Rough figures, taken from calculations and perturbed at random.

Checked the approximate HSE06+SOC ΔEv (Zn0.875Mg0.125S0.3125Te0.6875 relative to In0.375Ga0.625As0.875Sb0.125) for Zn0.875Mg0.125S0.3125Te0.6875/In0.375Ga0.625As0.875Sb0.125 grown on InP(110) and got about -0.49 eV.
Approximate dielectric-dependent hybrid+SOC | Ba0.5Sr0.5TiO3/NaNb0.75Sb0.25O3 grown on PbGeO3(001) | ΔEv (Ba0.5Sr0.5TiO3 relative to NaNb0.75Sb0.25O3) | about 0.77 eV
The ΔEv (Cd0.625Mg0.375S0.125Te0.875 relative to CdTe) for Cd0.625Mg0.375S0.125Te0.875/CdTe grown on CdTe(001), according to approximate HSE06+SOC, is -0.38 eV.
In approximate HSE06+SOC, the ΔEv (Zn0.875Mg0.125S0.5625Te0.4375 relative to Zn0.5625Cd0.4375S0.75Te0.25) associated with Zn0.875Mg0.125S0.5625Te0.4375/Zn0.5625Cd0.4375S0.75Te0.25 grown on GaAs(001) is 0.27 eV.
The approximate HSE06+SOC data give the ΔEv (In0.25Al0.75N relative to In0.125Ga0.875N) for In0.25Al0.75N/In0.125Ga0.875N on ZnO(0001) (remark: this method failed a lab check: barrier for holes) as about -0.5 eV.
Result for GaAs0.5625P0.4375/Al0.8125Ga0.1875P on GaP(001), approximate HSE06+SOC level, ΔEv (GaAs0.5625P0.4375 relative to Al0.8125Ga0.1875P): about 0.76 eV.
In this work, the ΔEv (Hg0.3125Mg0.6875Te relative to Hg0.625Cd0.375Se0.25Te0.75) for HgMgTe (31.25% Hg)/Hg0.625Cd0.375Se0.25Te0.75 grown on MgTe(001) at the approximate HSE06+SOC level is about -0.41 eV.
The approximate HSE06+SOC result for the ΔEv (In0.875Al0.125As0.3125P0.6875 relative to In0.4375Al0.5625As) of In0.875Al0.125As0.3125P0.6875/InAlAs (43.75% In) grown on In0.375Al0.625As(001) is -0.12 eV.
